Surrogate-model predictions

the VB2(10-11)/InN(11-20) interface was studied in surrogate r2SCAN+rVV10 (remark: this method failed a lab check: work of separation), where its ideal work of separation (W_sep) equals 2 J/m^2.

Pm-3m Ti3InN(111) on Fm-3m Na2S(111) was studied in surrogate r2SCAN+rVV10 (remark: this method failed a lab check: work of separation), where its ideal work of separation (W_sep) equals 0.6 J/m^2.

Within surrogate r2SCAN+rVV10, Pnma Ru4Si3(001) on Fd-3m LaRh2(100) is found to have an ideal work of separation (W_sep) of 3.8 J/m^2.

the Ag(111)/Sn(110) interface was studied in surrogate r2SCAN+rVV10, where its ideal work of separation (W_sep) equals 1.6 J/m^2.

Within surrogate r2SCAN+rVV10, the hexagonal NbN(10-10)/YZn(110) interface is found to have an ideal work of separation (W_sep) of 2.9 J/m^2.

Within surrogate r2SCAN+rVV10, the ScGe2(021)/tetragonal BaTiO3(110) interface (remark: this method failed a lab check: work of separation) is found to have an ideal work of separation (W_sep) of 1.2 J/m^2.

the TbZn(100)/BeTe(100) interface was studied in surrogate r2SCAN+rVV10 (remark: this method failed a lab check: work of separation), where its ideal work of separation (W_sep) equals 2.1 J/m^2.

the MoSi2(110)/YOF(01-12) interface was studied in surrogate r2SCAN+rVV10 (remark: this method failed a lab check: work of separation), where its ideal work of separation (W_sep) equals 1 J/m^2.

Within surrogate r2SCAN+rVV10, the Zr9S2(001)/WB(001) interface is found to have an ideal work of separation (W_sep) of 4.1 J/m^2.

the AlAs(110)/Cu2S(101) interface was studied in surrogate r2SCAN+rVV10, where its ideal work of separation (W_sep) equals 0.9 J/m^2.

the TbHg(100)/ZrW2(100) interface was studied in surrogate r2SCAN+rVV10, where its ideal work of separation (W_sep) equals 3.7 J/m^2.

Within surrogate r2SCAN+rVV10, the Fe3Al(110)/cubic ZrO2(110) interface (remark: this method failed a lab check: work of separation) is found to have an ideal work of separation (W_sep) of 1.8 J/m^2.